Values estimated by a neural network for known or invented materials

[ML-HSE06] Cs3Ra3Sr6PrP8 [P-1] (remark: 4f levels left out): predicted bandgap energy = 1.62 eV